We used a machine-learned model to estimate what the named method would give for every value below; these are not calculations or measurements. Some random noise has been added.

In this work, the interfacial work of separation for the Ir(111)/ZrO2(-111) (baddeleyite structure) boundary decorated with S at an areal density of 4.5 nm^-2 (remark: this method failed a lab check: a work of adhesion's change between two substrates) at the surrogate r2SCAN+rVV10 level is about 0.6 J/m².
For the nearest-neighbour configuration of a single Ta interstitial and one Pd atom in place of a host Si atom in SiGe, the binding energy (separated minus paired, all defects neutral) expected from surrogate HSE06 is 1.9 eV.
Next is a single N atom replacing P next to one Zr atom in an interstitial position in zinc-blende GaP, where surrogate HSE06 puts the binding energy (cost of moving the two defects far apart, all species neutral) at 0.88 eV.
In the case of the 1NN complex of one Mn atom in an interstitial position with the Ta interstitial in HfO2 (P21/c), the pair dissociation energy (energy needed to split the neutral pair into isolated neutral defects) from surrogate HSE06 is 0.6 eV.
Applied to Ru substituting for Sc and the Au_i defect in adjacent positions in the bixbyite Sc2O3 lattice, surrogate HSE06 gives the pair binding energy (energy of the isolated neutral defects minus that of the neutral pair) as 1.1 eV.
The surrogate HSE06 result for the sequential binding energy (energy with which the preformed neutral cluster holds one further neutral interstitial) of an extra O atom between lattice sites attached to the dopant-decorated vacancy Ge3V in silicon is about 1.7 eV.
Checked the surrogate HSE06 neutral complex binding energy for N on the Ge sublattice directly beside the Sc_Si substitutional defect in SiGe (F-43m) and got 2.63 eV.
The surrogate HSE06 data give the binding energy (cost of moving the two defects far apart, all species neutral) for wurtzite ZnO containing an extra Mo atom between lattice sites and a single Re atom replacing Zn as nearest neighbours as 3.3 eV.
Surrogate r2SCAN | a layer of Nb(110) on a substrate of Ta2C(01-11) (anti-CdI2 structure) with 12.6 atoms/nm² of C sandwiched between them (remark: not checked against measurements) | relaxed work of adhesion | about 3.3 J/m2
The predicted relaxed separation energy per unit area for the Ag(001)/tetragonal zirconia-type ZrO2(001) interface after the addition of F at an areal density of 12.4 nm^-2 (remark: this method failed a lab check: a work of adhesion's change between two substrates), using surrogate r2SCAN+rVV10, is about 1.5 J/m2.
For the V3Rh (relaxed from COD 1538188)/Ge(111) heterointerface hosting a single Mo interstitial (remark: an idealized interface), surrogate r2SCAN gives the best-site segregation energy (interface minus semiconductor interior) as -3.4 eV.
